- CsNa$_{2}$Si$_{3}$Sn$_{3}$AuO$_{11}$ (P$\bar{1}$, #2): ML-HSE06 electronic dielectric constant 3.33